Machine-learning estimates, not calculations

Within ML-r2SCAN+rVV10, Pd4S(001) [P-42_1c] with a TmTl(110) [Pm-3m] overlayer is found to have a work of separation of 3.52 J/m².

Tl(0001) bonded to WO3(010) was studied in ML-r2SCAN+rVV10 (remark: this method failed a lab check: a work of adhesion's change between two substrates), where its work of separation equals 0.57 J/m².